FeAl5B3As8O32(AsO4) [C2]
functional: ML-r²SCAN+U
E$_f$: -2.09 eV/atom

Cu(111) on top of Ni$_2$B(101)
functional: ML-r²SCAN+rVV10
remark: this method failed a lab check
separation work: 3.72 J m⁻²

trigonal Ta$_2$C(0001) on a cubic NdSb(100) substrate
functional: ML-r²SCAN+rVV10
remark: this method failed a lab check
ideal work of separation (W$_{sep}$): 2.62 J m⁻²

BaV$_2$BiBr$_3$ [P4/mmm], (101) slab
functional: ML-r2SCAN meta-GGA
surface energy γ: 0.28 J m⁻²

amorphous Sn36Si30Ga17In17 oxide
functional: ML-r²SCAN+rVV10
remark: a learned potential made the glass
formation energy relative to the pure elements: -2.14 eV/atom

orthorhombic SrGd$_2$O$_4$(100)/orthorhombic PdF$_4$(110) stack
functional: ML-r²SCAN+rVV10 with HSE06 band edges
remark: 4f levels left out
valence band discontinuity ΔE$_v$ (positive if higher in SrGd$_2$O$_4$): 1.21 eV

amorphous W65Fe29Sr6 oxide
functional: ML-r²SCAN+rVV10
remark: a learned potential made the glass
elastic modulus (E): 41.8 GPa

K(110) on Ta3N5(110) (pseudobrookite structure)
functional: ML-r²SCAN+rVV10 with HSE06 band edges
barrier height Φ$_{Bn}$: -0.06 eV

MnHfTi4O12 [C2/m]
functional: ML-r²SCAN+U
predicted energy band gap: 2.04 eV

PbGe$_{0.75}$Ti$_{0.25}$O$_3$/Ca$_{0.5}$Ba$_{0.5}$HfO$_3$, strained to GdScO$_3$ (001)
functional: an ML model of a dielectric-dependent hybrid + SOC
remark: this method failed a lab check
valence band discontinuity ΔE$_v$ (positive if higher in PbTi$_{0.25}$Ge$_{0.75}$O$_3$): 1.22 eV

La3AgSnS7 [P63], neutral S vacancy, S-rich
functional: ML-r²SCAN+rVV10
formation energy: 1.66 eV

Mn$_4$ZnGaC$_2$ [P-6m2], (11-20) slab
functional: ML-r2SCAN meta-GGA
surface energy γ: 1.71 J m⁻²